Estimated by a model fitted to DFT

At the ML-r2SCAN+rVV10 level, Pm-3m YPt3(110) on R-3m PtCoO2(01-12) shows a work of separation of 2.5 J/m².
According to ML-r2SCAN+rVV10, Pm-3m PdCu3(110) on Pm-3m LaZn(100) has a work of separation of 3.4 J/m².
According to ML-r2SCAN+rVV10, an Ag3AsS4(010)/RbLuS2(0001) stack has a work of separation of 0.4 J/m².
According to ML-r2SCAN+rVV10, Pbam Ca2SnO4(010) on Fm-3m Li2O(111) has a work of separation of 1.6 J/m².
At the ML-r2SCAN+rVV10 level, a GaAs(110)/K2SO4(100) stack shows a work of separation of 0.3 J/m².
According to ML-r2SCAN+rVV10, a CuAu(001)/NaInSe2(01-12) stack (remark: this method failed a lab check: work of separation) has a work of separation of 1.2 J/m².
At the ML-r2SCAN+rVV10 level, a TaB2(0001)/rhombohedral Al2O3(11-23) stack (remark: this method failed a lab check: work of separation) shows a work of separation of 2.3 J/m².
At the ML-r2SCAN+rVV10 level, C2/c ZnSiO3(110) on P21/m TiS3(001) shows a work of separation of 0.3 J/m².
According to ML-r2SCAN+rVV10, a VIr3(100)/Ta5N6(0001) stack has a work of separation of 3.5 J/m².
According to ML-r2SCAN+rVV10, a TiH2(112)/As2Te3(100) stack (remark: this method failed a lab check: work of separation) has a work of separation of 0.7 J/m².
According to ML-r2SCAN+rVV10, a BaNbO3(111)/CaCd2As2(0001) stack (remark: this method failed a lab check: work of separation) has a work of separation of 1.4 J/m².
According to ML-r2SCAN+rVV10, a CsAu(100)/InP(110) stack has a work of separation of 0.9 J/m².
At the ML-r2SCAN+rVV10 level, a Cu3Ge(100)/BaSi2O5(100) stack (remark: this method failed a lab check: work of separation) shows a work of separation of 0.3 J/m².
At the ML-r2SCAN+rVV10 level, an AlNbO4(001)/SrTiO3(100) stack shows a work of separation of 1.9 J/m².
According to ML-r2SCAN+rVV10, Pt(001) on NiSi(011) (MnP structure) (remark: this method has passed no lab check, and failed one on pairs that react) has a work of separation of 4.4 J/m².
At the ML-r2SCAN+rVV10 level, a film of Zn(0001) on Ti-ended Ti2GaC(0001) (211 MAX structure) (remark: this method has passed no lab check, and failed one on pairs that react) shows a work of separation of 3.5 J/m².
At the ML-r2SCAN+rVV10 level, a Li2Se(110)/NaO(10-10) stack shows a work of separation of 1.3 J/m².
According to ML-r2SCAN+rVV10, a BaCu2O2(001)/SrHfO3(010) stack has a work of separation of 2.5 J/m².
At the ML-r2SCAN+rVV10 level, P2/c InTaO4(110) on Fd-3m MgSc2S4(110) shows a work of separation of 1.1 J/m².
At the ML-r2SCAN+rVV10 level, a rhombohedral LaAlO3(11-20)/ThSiO4(110) stack shows a work of separation of 2.1 J/m².
According to ML-r2SCAN+rVV10, a VIr3(110)/LaGa2(0001) stack has a work of separation of 4 J/m².
At the ML-r2SCAN+rVV10 level, I4/m Ta4N5(001) on Fd-3m Lu2Ti2O7(100) (remark: this method failed a lab check: work of separation) shows a work of separation of 1.9 J/m².
According to ML-r2SCAN+rVV10, P-3m1 Li2CeP2(0001) on P42/nmc ZrO2(001) has a work of separation of 0.9 J/m².
At the ML-r2SCAN+rVV10 level, a ScAl3(110)/Mo2N(001) stack shows a work of separation of 3.3 J/m².
At the ML-r2SCAN+rVV10 level, a film of Li(110) on LiGaO2(100) (β-NaFeO2 structure) (remark: this method failed a lab check: a work of adhesion's change between two substrates) shows a work of separation of 2.1 J/m².
At the ML-r2SCAN+rVV10 level, a BaNb4O6(001)/KZnF3(100) stack (remark: this method failed a lab check: work of separation) shows a work of separation of 2.1 J/m².
According to ML-r2SCAN+rVV10, a TiRu(100)/Ti2O(01-11) stack has a work of separation of 4.3 J/m².
According to ML-r2SCAN+rVV10, a Ti3Al(0001)/Na3P(10-10) stack (remark: this method failed a lab check: work of separation) has a work of separation of 1.3 J/m².
According to ML-r2SCAN+rVV10, a Ti6O(0001)/NbSe2(0001) stack has a work of separation of 3 J/m².
According to ML-r2SCAN+rVV10, a Mo3Al2C(100)/MoB(001) stack has a work of separation of 4.3 J/m².
At the ML-r2SCAN+rVV10 level, a ThTe(110)/CoSi2(111) stack shows a work of separation of 2.1 J/m².
At the ML-r2SCAN+rVV10 level, a TiRu(110)/Ti2GaN(0001) stack shows a work of separation of 5 J/m².